Si–Mg–O–N glass (23.2 at.% Si, 17.5 at.% Mg, 49.8 at.% O and 9.5 at.% N)
functional: ML-r²SCAN with HSE06's shift
remark: a learned potential made the glass; this method failed a lab check
predicted Tauc gap: 5.49 eV

In3CuSiSe7 in P321, In on Si's site, in the growth that favours it most
functional: ML-r²SCAN+rVV10 with HSE06 band edges
remark: further charges may be stable
formation energy with Fermi level in mid gap: 0.77 eV

Sr2YCoO5 in P21/c
functional: ML-r²SCAN+U
predicted band gap: 1.86 eV

WSi2(110)–WS2 monolayer interface
functional: ML-r²SCAN+rVV10
unrelaxed work of separation: 0.69 J/m²

RhSbSe4 in C2/m, neutral Se vacancy, Se-rich
functional: ML-r²SCAN+rVV10
formation energy: 1.77 eV

Al34.4Ta2.7Te1.5O61.4 glass
functional: ML-r²SCAN with HSE06's shift
remark: a learned potential made the glass; this method failed a lab check
predicted Tauc gap: 5.08 eV

Sc-Zr-Mn compound ScZr2Mn9 in R-3m
functional: ML-r2SCAN
predicted band gap: 0.00 eV

Si–Ca–Al–O–N glass (26.4 at.% Si, 9.3 at.% Ca, 1.5 at.% Al, 59.7 at.% O and 3.1 at.% N)
functional: ML-r²SCAN+rVV10
remark: a learned potential made the glass
density: 2.58 g/cm³

CoCr2ReO6 (cobalt chromium rhenium oxide) in R-3
functional: ML-r²SCAN+U
bulk modulus: 204 GPa

TlZnHgF6 in Imma
functional: ML-r2SCAN
hole mass: 5.3 m_e

SrFeTe2O8 in P-1
functional: ML-r²SCAN+U
mean electron effective mass: 0.51 electron masses

MnBiSO6 in C2/c, (0 1 1) face, from the bulk band edges
functional: ML-r²SCAN+U
ionization potential: 6.24 eV

Ho2Zr6B (holmium zirconium boride) in R-3m
functional: ML-r2SCAN
resistivity at 300 K: 126 μΩ cm

MoW3Te2Se6 in P3m1
functional: ML-HSE06
predicted band gap: 0.91 eV

LuN(100) grown on HfSi(210)
functional: ML-r²SCAN+rVV10
remark: this method failed a lab check
work of separation: 1.61 J/m²

Hf14.8Al14.1Ba10.2O60.9 glass
functional: ML-r²SCAN+rVV10
remark: a learned potential made the glass
Young's modulus: 88 GPa

Co2FeAl(100) grown on hexagonal CdS(10-10)
functional: ML-r²SCAN+rVV10
remark: this method failed a lab check
work of separation: 1.81 J/m²

C18H15IO in P1
functional: ML-HSE06
predicted band gap: 3.66 eV

Ag2SiS3(001) covered by Au(100)
functional: ML-r²SCAN+rVV10 with HSE06 band edges
remark: this method failed a lab check
electron barrier: 1.31 eV

ZnAg2GeTe4 in I-42m, (0 0 1) face
functional: ML-r²SCAN+rVV10
surface energy: 0.39 J/m²

Fm-3m PbF2(110) on F-43m GaP(110)
functional: ML-r²SCAN+rVV10 with HSE06 band edges
valence offset (film less substrate): -2.98 eV

MgIrGe (magnesium iridium germanide) in Pnma
functional: ML-PBEsol
resistivity at 300 K: 34.0 μΩ cm

Pt2Si/GaAs(100) stack
functional: ML-r2SCAN
interface energy: 0.86 J/m²

AgIn4AlTe8 in P-42m
functional: ML-r²SCAN and r²SCAN+rVV10
static dielectric constant: 12.1